Estimates for ideal, clean interfaces

{"formula": "Ru5Si3(110) (Pbam)/HfGeTe4(010) (Cmc21) junction", "xc": "ML-r2SCAN+rVV10", "remark": "this method failed a lab check: work of separation", "work of separation [J/m²]": 1.8}
{"formula": "NbSe2(0001) (P63/mmc)/Ge4As2Te7(0001) (R-3m) junction", "xc": "ML-r2SCAN+rVV10", "remark": "this method failed a lab check: work of separation", "work of separation [J/m²]": 0.4}
{"formula": "La(111) on LaInO3(001) (orthorhombic perovskite structure)", "xc": "ML-r2SCAN+rVV10", "remark": "this method failed a lab check: a work of adhesion's change between two substrates", "work of separation [J/m²]": 3}
{"formula": "film of Sn(100) on TaN-terminated Ta2N(10−11) (ε-Fe2N type)", "xc": "ML-r2SCAN+rVV10", "remark": "this method has passed no lab check, and failed one on pairs that react", "work of separation [J/m²]": 1.9}
{"formula": "PtGe2(110) (Pnnm)/Ba3TiS5(001) (I4/mcm) junction", "xc": "ML-r2SCAN+rVV10", "remark": "this method failed a lab check: work of separation", "work of separation [J/m²]": 1}
{"formula": "V(110) on InTaO4(010) (wolframite structure)", "xc": "ML-r2SCAN+rVV10", "remark": "this method failed a lab check: a work of adhesion's change between two substrates", "work of separation [J/m²]": 3.2}
{"formula": "LaRu2(100) (Fd-3m)/NaMgF3(010) (Pnma) junction", "xc": "ML-r2SCAN+rVV10", "remark": "this method failed a lab check: work of separation", "work of separation [J/m²]": 0.9}
{"formula": "Pm-3m HfIr3(110) on P-3m1 La2O2S(01-11)", "xc": "ML-r2SCAN+rVV10", "remark": "this method failed a lab check: work of separation", "work of separation [J/m²]": 1.9}
{"formula": "Pnma TiB(001) on Immm Na2PtO2(010)", "xc": "ML-r2SCAN+rVV10", "remark": "this method failed a lab check: work of separation", "work of separation [J/m²]": 2.1}
{"formula": "P42/n Zr3Ge(100) on P6/mmm ThIr5(10-10)", "xc": "ML-r2SCAN+rVV10", "work of separation [J/m²]": 5}
{"formula": "Ir(111) on Sr-ended SrVO3(001) (cubic perovskite structure)", "xc": "ML-r2SCAN+rVV10", "remark": "this method has passed no lab check, and failed one on pairs that react", "work of separation [J/m²]": 1.5}
{"formula": "SiC(100) (F-43m)/Ba2ZnAs2(010) (Ibam) junction", "xc": "ML-r2SCAN+rVV10", "work of separation [J/m²]": 2}
{"formula": "CuS2(100) (Pa-3)/Fe3O4(100) (Fd-3m) junction", "xc": "ML-r2SCAN+rVV10", "work of separation [J/m²]": 1.7}
{"formula": "PdCu3(110) (Pm-3m)/B13C2(01-12) (R-3m) junction", "xc": "ML-r2SCAN+rVV10", "work of separation [J/m²]": 3.7}
{"formula": "C2/m NbTe2(10-1) on P-3m1 Ho2O2Se(01-11)", "xc": "ML-r2SCAN+rVV10", "remark": "this method failed a lab check: work of separation", "work of separation [J/m²]": 0.6}
{"formula": "Ca(001) on ZrO2(001) (tetragonal zirconia structure)", "xc": "ML-r2SCAN+rVV10", "remark": "this method failed a lab check: a work of adhesion's change between two substrates", "work of separation [J/m²]": 1.5}
{"formula": "BiTi8O7(010) (Cmmm)/Mg(10-10) (P63/mmc) junction", "xc": "ML-r2SCAN+rVV10", "work of separation [J/m²]": 1.3}
{"formula": "Fm-3m AgCl(100) on I4/mmm Ba2ZrO4(001)", "xc": "ML-r2SCAN+rVV10", "work of separation [J/m²]": 0.6}
{"formula": "film of Pt(111) on Si2N2O(010) (sinoite type)", "xc": "ML-r2SCAN+rVV10", "remark": "this method failed its lab check", "work of separation [J/m²]": 2.2}
{"formula": "TaB(010) (Cmcm)/GeO2(100) (P42/mnm) junction", "xc": "ML-r2SCAN+rVV10", "remark": "this method failed a lab check: work of separation", "work of separation [J/m²]": 3.9}
{"formula": "Bi(0001) (R-3m)/Mo(110) (Im-3m) junction", "xc": "ML-r2SCAN+rVV10", "work of separation [J/m²]": 1.5}
{"formula": "Pd4S(110) (P-421c)/Cu6Sn5(001) (C2/c) junction", "xc": "ML-r2SCAN+rVV10", "work of separation [J/m²]": 3.4}
{"formula": "CaCd2P2(0001) (P-3m1)/Ga2O3(0001) (R-3c) junction", "xc": "ML-r2SCAN+rVV10", "work of separation [J/m²]": 1.1}
{"formula": "ScPt3(110) (Pm-3m)/CuAlSe2(110) (I-42d) junction", "xc": "ML-r2SCAN+rVV10", "remark": "this method failed a lab check: work of separation", "work of separation [J/m²]": 2.1}
{"formula": "I4/mmm HfH2(101) on P63mc MoN(11-20)", "xc": "ML-r2SCAN+rVV10", "work of separation [J/m²]": 3.5}
{"formula": "Pd(110) (Fm-3m)/CuAlTe2(110) (I-42d) junction", "xc": "ML-r2SCAN+rVV10", "remark": "this method failed a lab check: work of separation", "work of separation [J/m²]": 2.4}
{"formula": "film of Pt(111) on Ta-terminated Ta2B(001) (CuAl2 type)", "xc": "ML-r2SCAN+rVV10", "remark": "this method has passed no lab check, and failed one on pairs that react", "work of separation [J/m²]": 6}
{"formula": "LaZn5(11-21) (P6/mmm)/Co(10-11) (P63/mmc) junction", "xc": "ML-r2SCAN+rVV10", "work of separation [J/m²]": 3.3}
{"formula": "Ta2GaC(0001) (P63/mmc)/NiSb2(101) (Pnnm) junction", "xc": "ML-r2SCAN+rVV10", "work of separation [J/m²]": 3.1}
{"formula": "V3B2(110) (P4/mbm)/Ag2SeO4(001) (Fddd) junction", "xc": "ML-r2SCAN+rVV10", "remark": "this method failed a lab check: work of separation", "work of separation [J/m²]": 5.3}
{"formula": "P-3m1 Ag2F(10-10) on Pnma PdSi(011)", "xc": "ML-r2SCAN+rVV10", "work of separation [J/m²]": 2.1}
{"formula": "LaSe(100) (Fm-3m)/SrIn2P2(0001) (P63/mmc) junction", "xc": "ML-r2SCAN+rVV10", "remark": "this method failed a lab check: work of separation", "work of separation [J/m²]": 1.4}